Nd2 Pb1 S8 Si2 (100) [Cc]
functional: ML-r2SCAN
surface energy: 0.34 J/m2

barium hexafluorostannate (BaSnF6) [R-3m], (11-20) slab
functional: ML-r²SCAN+U+rVV10
surface energy: 0.41 J/m2